Estimates from a network trained on simulations

a Lu3Si5/GaN (000-1) stack was studied in ML-r2SCAN with HSE06 band edges (remark: this method failed a lab check), where its n-type SBH equals -0.03 eV.

Within ML-r2SCAN with HSE06 band edges, a Mg2La/Ge (110) stack (remark: this method failed a lab check) is found to have an n-type SBH of 0.59 eV.